1. PtLaSi₂ in P2₁/c, no. 14: ML-DFT (r2SCAN) elastic shear modulus 61 GPa
2. ThCr2Si2-type Ir₂YbSi₂: ML-DFT (r2SCAN) bulk modulus K 168 GPa
3. Mg₄LiSbO₇ (101̄0) surface in P6₃mc, no. 186, from the bulk band edges: ML-hybrid DFT (HSE06) E_vac − E_VBM 7.26 eV
4. Ru₃SmBa₄O₁₂ (101) surface in P4̄2m, no. 111: ML-RPBE DFT-RPBE adsorption energy E_ads of H -0.86 eV
5. Sn₂PtRuTa₂ in I4̄2d, no. 122, H in an interstitial position, at the allowed chemical potentials that minimize its formation energy: ML-r²SCAN with HSE06 band edges (remark: further charges may be stable) formation energy with the Fermi level at midgap 1.16 eV
6. GaZn₂Cu₃ in P3m1, no. 156: ML-DFT (r2SCAN) plasma frequency 7.74 eV
7. BiYO₃ in R3c, no. 161: ML-DFT (r2SCAN) electronic contribution to the dielectric constant 4.76
8. BiWNb₆ in P4/nmm, no. 129: ML-DFT (r2SCAN) αV/3 at 300 K 7.8 ×10⁻⁶ K⁻¹
9. NaCeMnWO6 in R3m: ML-hybrid DFT (HSE06) predicted energy band gap 2.35 eV
10. MgPdF₆ (011̄2) [R3̄]/CaPtO₃ (001) [Cmcm] stack: ML-r²SCAN+rVV10 with HSE06 band edges band offset VBM(MgPdF₆) − VBM(CaPtO₃) -2.33 eV
11. Sc₇GaAs₈O₃₂ in P4̄m2, no. 115: ML-DFT (r2SCAN) mh* 4.5 m0
12. CrB-type tantalum monoboride: ML-r²SCAN, quasi-harmonic to first order r²SCAN orientation-averaged coefficient of linear thermal expansion at 300 K 4.8 ×10⁻⁶ K⁻¹
13. Ca0.5Pb0.5HfO3/SrHfO3 on Ba0.5Pb0.5SnO3(001): an ML model of a dielectric-dependent hybrid + SOC (remark: this method failed a lab check) band offset CBM(SrHfO₃) − CBM(Ca₀.₅Pb₀.₅HfO₃) 0.54 eV
14. Pt3Cu5 in Cmmm: ML-DFT (r2SCAN) bulk modulus K 202 GPa
15. Ti3Cu on amorphous HfO2: ML-DFT (r2SCAN) (remark: a learned potential made the glass; this method failed a lab check) effective work function 3.59 eV
16. MnNi6Hg4Rh6Au2 in R-3m, (0001) surface: ML-r²SCAN+rVV10 surface energy 0.83 J m-2